{"compound": "Ga2Te3 (digallium tritelluride)", "space_group": "Cc", "system": "substitutional Sb impurity at the Te site", "method": "ML-r2SCAN+rVV10 with HSE06 band edges", "remark": "further charges may be stable", "(0/-) CTL above the VBM [eV]": 0.09}
{"compound": "HfNp2O8Pb", "space_group": "P4_2/m", "system": "Hf on the Pb site", "method": "ML-r2SCAN with HSE06 band edges", "remark": "further charges may be stable", "(0/-) CTL above the VBM [eV]": 2.58}
{"compound": "AsMg2P3Si2", "space_group": "C2", "system": "substitutional Al impurity at the Si site", "method": "ML-r2SCAN with HSE06 band edges", "remark": "further charges may be stable", "(0/-) CTL above the VBM [eV]": 0.14}
{"compound": "O12SeY6", "space_group": "R-3", "system": "substitutional As impurity at the O site", "method": "ML-HSE06 hybrid DFT", "remark": "further charges may be stable", "(0/-) CTL above the VBM [eV]": 2.85}